I4/mmm TiAl3(001) on P63mc BeO(0001)A by ML-r2SCAN+rVV10 with HSE06 band edges (remark: this method failed a lab check) => φBn 4.38 eV
fcc Co(111)/hexagonal AlN(11-20) interface by ML-r2SCAN+rVV10 with HSE06 band edges (remark: this method failed a lab check) => φBn 2.87 eV
tetragonal VNi3(101)/ferroelectric orthorhombic ZrO2(110) interface by ML-r2SCAN+rVV10 with HSE06 band edges (remark: this method failed a lab check) => φBn 1.38 eV
cubic RhSi(100)/monoclinic Ba2ZnO3(001) interface by ML-r2SCAN+rVV10 with HSE06 band edges (remark: this method failed a lab check) => φBn 1.44 eV
tetragonal MoSi2(001)/rhombohedral MgAl2Se4(0001) interface by ML-r2SCAN+rVV10 with HSE06 band edges (remark: this method failed a lab check) => φBn 0.84 eV
I4/mmm La2BiO2(101) on Immm RbO(011) by ML-r2SCAN+rVV10 with HSE06 band edges (remark: this method failed a lab check) => φBn 1.71 eV
hexagonal Hf(10-10)/rhombohedral Bi4Te3(10-14) interface by ML-r2SCAN+rVV10 with HSE06 band edges (remark: this method failed a lab check) => φBn 0.00 eV
cubic RhSi(100)/tetragonal Sr4P2O(001) interface, coincidence cell 3 by ML-r2SCAN+rVV10 with HSE06 band edges (remark: this method failed a lab check) => φBn 0.78 eV
Pnnm NiSb2(110) on Fm-3m NaH(100), fit 2 by ML-r2SCAN+rVV10 with HSE06 band edges (remark: this method failed a lab check) => φBn 3.15 eV
cubic Fe(110)/CsCl-type TlCl(100) interface by ML-r2SCAN+rVV10 with HSE06 band edges (remark: this method failed a lab check) => φBn 0.55 eV
tetragonal CuAu(001)/orthorhombic MgSiN2(010) interface by ML-r2SCAN+rVV10 with HSE06 band edges (remark: this method failed a lab check) => φBn 2.96 eV
P-3m1 Co2AlSi2(0001) on F-43m BAs(110) by ML-r2SCAN+rVV10 with HSE06 band edges (remark: this method failed a lab check) => φBn 1.29 eV